Machine-learning estimates, not calculations

| compound | theory | remark | work of separation [J/m²] |
|---|---|---|---|
| I-42d CuGaSe2(110) on R-3m RbTmS2(0001) | ML-estimated r²SCAN+rVV10 | - | 0.23 |
| Pm-3m YbHg(110) on Immm V3B4(110) | ML-estimated r²SCAN+rVV10 | - | 2.57 |
| olivine-type Ca2GeO4(100) covered by rhombohedral CdCl2(0001) | ML-estimated r²SCAN+rVV10 | - | 0.28 |
| tetragonal Ta2Si(211) covered by A15 Cr3Si(100) | ML-estimated r²SCAN+rVV10 | - | 4.42 |
| P63/mmc Ta2AlC(0001) on I4/mmm SrGa4(112) | ML-estimated r²SCAN+rVV10 | - | 3.24 |
| trigonal Tm2O2S(01-11) covered by bcc V(110) | ML-estimated r²SCAN+rVV10 | this method failed a lab check: work of separation | 2.5 |
| orthorhombic BaI2(001) covered by orthorhombic Zr3AlN(010) | ML-estimated r²SCAN+rVV10 | this method failed a lab check: work of separation | 1.01 |
| Sc(0001) on Hf-ended SrHfO3(101) (orthorhombic perovskite structure) | ML-estimated r²SCAN+rVV10 | this method failed a lab check: a work of adhesion's change between two substrates | 1.95 |
| Cmcm NiB(111) on I-42d CuAlS2(110) | ML-estimated r²SCAN+rVV10 | this method failed a lab check: work of separation | 1.03 |
| L12 NbIr3(111) covered by hexagonal LiPd(10-11) | ML-estimated r²SCAN+rVV10 | - | 3.65 |
| Pm-3m YAg(100) on Fm-3m HoS(100) | ML-estimated r²SCAN+rVV10 | - | 1.54 |
| trigonal Ta2C(0001) covered by cubic Cu3Au(110) | ML-estimated r²SCAN+rVV10 | - | 4.03 |